1. C2Fe3Pt in P63/mmc: ML-DFT-r2SCAN estimated E_gap 0.00 eV
2. amorphous K–O–N (72.7 at.% K, 9.3 at.% O and 18 at.% N): ML-DFT-r2SCAN (remark: a learned potential made the glass) static relative permittivity 12.6
3. MgCu2Ge in Fm-3m: ML-r²SCAN, quasi-harmonic to first order mean linear thermal expansion coefficient at 300 K from r2SCAN 25.5 ppm/K
4. AgInGa2P2S2 in Pmc21: ML-DFT-HSE06 estimated E_gap 1.67 eV
5. solid solution of sulfur in cobalt at a temperature of 750 K: ML-DFT-r2SCAN free energy of grain boundary segregation -1.03 eV
6. C10H11F3O2S in P21, O_i diffusion, ion charge: 1, path: the easiest: ML-r²SCAN+rVV10 on a learned potential's paths migration energy 0.68 eV
7. C18H20O8P2Pb in C2: ML-DFT-HSE06 low-frequency dielectric constant 4.96
8. Ca3W deposited on a-HfO2: ML-DFT-r2SCAN (remark: a learned potential made the glass; this method failed a lab check) EWF 3.25 eV